Estimates, from a fitted model

The ML-estimated Young's modulus of Ti0.98Nb0.02 lies near 144 GPa.